AlAsP (P fraction 0.125)–InAlP (In fraction 0.0625) heterointerface (substrate: AlAs₀.₅P₀.₅(110))
functional: ML-HSE06 + SOC
remark: this method failed a lab check
E_c(In₀.₀₆₂₅Al₀.₉₃₇₅P) - E_c(AlAs₀.₈₇₅P₀.₁₂₅): -0.10 eV

1L-PbI₂ supported on Os (0001)
functional: ML-r2SCAN+rVV10
unrelaxed interfacial cleavage energy: 0.61 J/m^2

CuAuS₃ [C2/c, No. 15]
functional: ML-hybrid DFT (HSE06)
estimated band gap: 0.90 eV

amorphous SiO₂/HfO₂ interface modified by an oxide layer of 75 at.% Gd and 25 at.% Sn on a cation basis
functional: ML-DFT (r2SCAN)
remark: a learned potential made the glass; this method failed a lab check; the HfO2 is largely crystalline
threshold voltage shift: -0.359 V

glassy Ge–As–Te (6 at.% Ge, 48 at.% As and 46 at.% Te)
functional: an ML model of a learned potential
density (d): 5.21 g/cc

In₀.₀₆₂₅Ga₀.₉₃₇₅As₀.₈₇₅P₀.₁₂₅–CdSTe (Te fraction 0.25) heterointerface (substrate: ZnSe(001))
functional: ML-HSE06 + SOC
remark: this method failed a lab check
E_c(CdS₀.₇₅Te₀.₂₅) - E_c(In₀.₀₆₂₅Ga₀.₉₃₇₅As₀.₈₇₅P₀.₁₂₅): -0.47 eV

VZrN₂ [R3̄m, No. 166]
functional: ML-r2SCAN+rVV10
bulk modulus: 248 GPa

(0001)-oriented TaCo₃Ga₂ surface [P3̄m1, No. 164]
functional: an ML model of the study of adsorption in HSE06 (starting from r2SCAN's structures)
E_ads(H) from HSE06: -0.37 eV

BaZn2O3 [C2/c], N on Zn's site
functional: ML-hybrid DFT (HSE06)
remark: further charges may be stable
(0/-) thermodynamic transition level above the valence band edge: 2.21 eV

film of NiBi₂ on β-Ga₂O₃ (001)
functional: ML-r2SCAN with HSE06 band edges
remark: this method failed a lab check
n-type Schottky barrier height: 0.70 eV

1L-WS₂ supported on Ir (100)
functional: ML-r2SCAN+rVV10
unrelaxed interfacial cleavage energy: 1.66 J/m^2

amorphous Al0.8Ga0.2O1.5 on GaN
functional: ML-r2SCAN with hybrid band edges
remark: a learned potential made the glass; this method failed a lab check
conduction-band offset ΔE_c (Al₀.₈Ga₀.₂O₁.₅ relative to GaN): 1.98 eV

Te (101̄0) (P3₁21)/SnTe (110) (Fm3̄m) interface
functional: ML-r2SCAN+rVV10 with HSE06 band edges
E_v(Te) - E_v(SnTe): -0.40 eV

BaAg₁₀Sb₃TeF₂₅ [Imm2, No. 44]
functional: ML-r2SCAN+rVV10
hole effective mass: 7.3 m₀

ZnBe₂Se₃ [Cc, No. 9], F(Se), at the allowed chemical potentials that minimize its formation energy
functional: ML-r2SCAN with HSE06 band edges
remark: further charges may be stable
formation energy (E_F = E_g/2): 2.06 eV

Ge3SiO8 [P3221], P on Si's site
functional: ML-r2SCAN with HSE06 band edges
remark: further charges may be stable
(+/0) thermodynamic transition level above the valence band edge: 5.12 eV